Machine-learning estimates (not simulated directly)

Formula  Symmetry  Functional  Result
elpasolite K₂NaInF₆  -  ML-DFT-r2SCAN  hole effective mass 5.3 m₀
thallium calcium telluride (Tl₂Ca₄Te₅)  No. 164  ML-HSE06 with spin-orbit coupling where it matters, averaged at 300 K, over all directions  ⟨m_h*⟩ (HSE06) 0.316 m₀
thallium copper titanium selenide (TlCuTiSe₃)  No. 11  ML-r2SCAN+rVV10  hole effective mass 0.77 m₀
MgCr₃O(PO₄)₃  No. 31  ML-r2SCAN+U  hole effective mass 9.0 m₀